Surrogate-model predictions for known or invented materials (not simulated directly)

Within ML-r2SCAN+rVV10, Pm(0001) deposited on FeSn(0001) is found to have a shortest distance across of 2.80 Å.